compound & space group & system & method & surface energy per unit area [J/m²] \\
\hline
Li6CrAg7Ir2Ru3 & R-3m & (0001) face & ML-r2SCAN & 0.82 \\
KNa2AlO3 & P-1 & (111) surface & ML-r2SCAN & 0.63 \\
Ru4Ir5 & R-3m & (0001) face & ML-r2SCAN & 2.37 \\
HgTi4N4 & I4/m & (2 3 1) face & ML-r2SCAN & 1.35 \\
Hf2InSi3Ni2As2 & Amm2 & (1 2 2) face & ML-r2SCAN+rVV10 & 1.46 \\
Mo2Ga2N & P-3m1 & (0001) face & ML-r2SCAN & 1.13 \\
La3IrO & Pm-3m & (2 2 1) face & ML-r2SCAN+rVV10 & 1.00 \\
Ca2ZnP2 & Pmmn & (1 0 1) face & ML-r2SCAN+rVV10 & 0.89 \\
ZnIn16Ga14SnP32 & P1 & (0 0 1) face & ML-r2SCAN+rVV10 & 1.03 \\
CoCrGeO6 & P42nm & (1 0 0) face & ML-r2SCAN & 1.14 \\
V3WPd4 & P-6m2 & (11-21) face & ML-r2SCAN & 2.10 \\
SnSeO4 & P2/c & (1 1 0) face & ML-r2SCAN & 0.49 \\